# Values estimated by a neural network for real and hypothetical materials (not simulated directly)

ML-r2SCAN+rVV10 shifted to the HSE06 gap run on CsAgF2 (P-62m) finished: E_onset (direct absorption, α = 10/μm) = 5.77 eV
ML-r2SCAN shifted to the HSE06 gap run on CdGaPTe (No. 160) finished: E_onset (direct absorption, α = 10/μm) = 2.39 eV
ML-r2SCAN+U shifted to the HSE06 gap run on Cs2ThI2Br4 (I4/mmm) finished: E_onset (direct absorption, α = 10/μm) = 4.96 eV
ML-r2SCAN shifted to the HSE06 gap run on SbAl₂BO₆ (No. 15) finished: E_onset (direct absorption, α = 10/μm) = 5.26 eV
ML-r2SCAN shifted to the HSE06 gap run on PbFCl-type BaHCl finished: E_onset (direct absorption, α = 10/μm) = 5.70 eV
ML-r2SCAN+rVV10 shifted to the HSE06 gap run on Si₇H₁₀O₆ (No. 66) finished: E_onset (direct absorption, α = 10/μm) = 5.96 eV
ML-r2SCAN shifted to the HSE06 gap + spin-orbit coupling run on PaTl₆SbP₂O₁₁ (No. 2) finished: E_onset (direct absorption, α = 10/μm) = 3.77 eV
ML-r2SCAN+rVV10 shifted to the HSE06 gap run on MgFe₂As₂ (No. 115) finished: E_onset (direct absorption, α = 10/μm) = 1.50 eV
ML-r2SCAN shifted to the HSE06 gap run on Ba₂Tb₂ZnO₆ (No. 156) finished: E_onset (direct absorption, α = 10/μm) = 5.62 eV
ML-r2SCAN+rVV10 shifted to the HSE06 gap run on CaAsS₃ (No. 14) finished: E_onset (direct absorption, α = 10/μm) = 3.58 eV
ML-r2SCAN+rVV10 shifted to the HSE06 gap run on RbLaMgCl6 (Pm) finished: E_onset (direct absorption, α = 10/μm) = 6.79 eV
ML-r2SCAN shifted to the HSE06 gap run on Cs2NaAgF6 (Pbca) finished: E_onset (direct absorption, α = 10/μm) = 3.18 eV
ML-r2SCAN+rVV10 shifted to the HSE06 gap run on Rb₃P₂Br₉ (No. 164) finished: E_onset (direct absorption, α = 10/μm) = 2.55 eV
ML-r2SCAN+U shifted to the HSE06 gap run on CeZnF6 (Fm-3m) finished: E_onset (direct absorption, α = 10/μm) = 4.92 eV
ML-r2SCAN shifted to the HSE06 gap + spin-orbit coupling run on KBi(SeO₄)Cl₂ (No. 19) finished: E_onset (direct absorption, α = 10/μm) = 4.50 eV
ML-r2SCAN shifted to the HSE06 gap run on SrBi₄Te₇ (No. 36) finished: E_onset (direct absorption, α = 10/μm) = 1.44 eV
ML-r2SCAN shifted to the HSE06 gap run on Ce₃LiGeS₇ (No. 20) finished: E_onset (direct absorption, α = 10/μm) = 4.47 eV
ML-r2SCAN+rVV10 shifted to the HSE06 gap run on K₂ReBr₅Cl (No. 107) finished: E_onset (direct absorption, α = 10/μm) = 3.16 eV
ML-r2SCAN+rVV10 shifted to the HSE06 gap run on FrNaCu₂I₄ (No. 23) finished: E_onset (direct absorption, α = 10/μm) = 4.73 eV
ML-r2SCAN shifted to the HSE06 gap run on Ca2CO4 (I-42m) finished: E_onset (direct absorption, α = 10/μm) = 7.74 eV
ML-r2SCAN shifted to the HSE06 gap run on BaZnGaF₇ (No. 14) finished: E_onset (direct absorption, α = 10/μm) = 9.09 eV
ML-r2SCAN shifted to the HSE06 gap + spin-orbit coupling run on Cs5Rb5Zn2Sn2Bi4Au6 (Fmm2) finished: E_onset (direct absorption, α = 10/μm) = 1.52 eV
ML-r2SCAN shifted to the HSE06 gap run on Ba₅O(AsO₄)₃ (No. 176) finished: E_onset (direct absorption, α = 10/μm) = 4.95 eV
ML-r2SCAN shifted to the HSE06 gap run on ZrV(PSe₄)₃ (No. 161) finished: E_onset (direct absorption, α = 10/μm) = 1.34 eV
ML-r2SCAN shifted to the HSE06 gap run on Ba₄La₂Ti₃Nb₂O₁₈ (No. 166) finished: E_onset (direct absorption, α = 10/μm) = 4.45 eV
ML-r2SCAN+rVV10 shifted to the HSE06 gap run on C₁₆H₁₅N₃O₃S (No. 2) finished: E_onset (direct absorption, α = 10/μm) = 3.24 eV
ML-r2SCAN+rVV10 shifted to the HSE06 gap run on C₁₄H₁₂Br₂HgN₂Se₄ (No. 15) finished: E_onset (direct absorption, α = 10/μm) = 3.67 eV
ML-r2SCAN+rVV10 shifted to the HSE06 gap run on YBr₃ (No. 63) finished: E_onset (direct absorption, α = 10/μm) = 4.84 eV
ML-r2SCAN+rVV10 shifted to the HSE06 gap run on TlO(NbO₃) (No. 39) finished: E_onset (direct absorption, α = 10/μm) = 3.74 eV
ML-r2SCAN+U shifted to the HSE06 gap run on BaCr2(As2O7)2 (P21/m) finished: E_onset (direct absorption, α = 10/μm) = 5.91 eV
ML-r2SCAN+rVV10 shifted to the HSE06 gap run on Rb₂SnGePBr₅ (No. 2) finished: E_onset (direct absorption, α = 10/μm) = 2.62 eV
ML-r2SCAN+rVV10 shifted to the HSE06 gap run on C₁₅H₁₈Rh₅ (No. 4) finished: E_onset (direct absorption, α = 10/μm) = 1.73 eV